| formula | space group | system | method | formation energy [eV] |
|---|---|---|---|---|
| rhombohedral LuBiO2 (lutetium bismuth oxide) | R-3m, rhombohedral | V_O^0 defect, O-rich | ML-r2SCAN meta-GGA | 4.6 |
| tetragonal Pb2FeTaO6 (lead iron tantalum oxide) | I4mm, tetragonal | V_Pb^0 defect, Pb-rich | ML-r2SCAN+U | 4.1 |